Machine-learning estimates, not calculations

Cd(0001)–rock salt-type KCl(110) interface
functional: ML-predicted r2SCAN+rVV10
remark: this method failed a lab check: a work of adhesion's change between two substrates
ideal work of separation (W_sep): 0.37 J m⁻²

β′-NbRu(101)/CaCu5-type ThIr5(0001) stack
functional: ML-predicted r2SCAN+rVV10
separation work: 5.75 J m⁻²

bcc Ra(100)/FeB-type ZrGe(110) stack
functional: ML-predicted r2SCAN+rVV10
separation work: 1.37 J m⁻²

cubic Ta3Al2C(110)/cubic Mg2Sn(110) stack
functional: ML-predicted r2SCAN+rVV10
remark: this method failed a lab check: work of separation
separation work: 2.14 J m⁻²

hexagonal CuS(0001)/orthorhombic AuSn4(010) stack
functional: ML-predicted r2SCAN+rVV10
separation work: 0.87 J m⁻²

marcasite-type NiSb2(010)/cubic YIr2(110) stack
functional: ML-predicted r2SCAN+rVV10
separation work: 2.84 J m⁻²

orthorhombic CaTiO3(100)/tetragonal Cu2CdSnS4(001) stack
functional: ML-predicted r2SCAN+rVV10
separation work: 0.47 J m⁻²

Pm-3m HfRu(111) on Cmcm NiB(111)
functional: ML-predicted r2SCAN+rVV10
separation work: 4.34 J m⁻²

cubic NbO(100)/orthorhombic V3B4(110) stack
functional: ML-predicted r2SCAN+rVV10
separation work: 5 J m⁻²

I41/amd MoB(001) on P4/nmm ZrSiS(001)
functional: ML-predicted r2SCAN+rVV10
separation work: 1.04 J m⁻²

α-V3S(101)/CsCl-type NdZn(111) stack
functional: ML-predicted r2SCAN+rVV10
separation work: 2.82 J m⁻²

tetragonal CuAl2(101)/β-Mo2N(101) stack
functional: ML-predicted r2SCAN+rVV10
separation work: 4.4 J m⁻²

Ti(0001) on MoN(0001) (δ-MoN structure)
functional: ML-predicted r2SCAN+rVV10
remark: this method has passed no lab check, and failed one on pairs that react
ideal work of separation (W_sep): 5.88 J m⁻²

trigonal SiTe2(0001)/orthorhombic HfSi(001) stack
functional: ML-predicted r2SCAN+rVV10
separation work: 1.84 J m⁻²

hexagonal Ti(0001)/tetragonal CoGa3(111) stack
functional: ML-predicted r2SCAN+rVV10
separation work: 3.79 J m⁻²

fcc Th(100)/cubic RhSi(100) stack
functional: ML-predicted r2SCAN+rVV10
separation work: 3.23 J m⁻²